Neural-network predictions (not first-principles results):

We ran ML-r2SCAN meta-GGA on the (111) surface of Ti4Ni2N [Fd-3m] and found that its work function φ is 3.84 eV.
We ran ML-r2SCAN+rVV10 on the (110) face of Ba-Cr-Cu compound Ba5CrCu5 [#12] and found that its work function φ is 2.38 eV.